Neural-network predictions for possibly hypothetical materials (not calculations):

the (120) orthorhombic Ca2N8Si5 surface (Pmn2_1, no. 31) was studied in ML-r²SCAN, where its ionization potential equals 4.7 eV.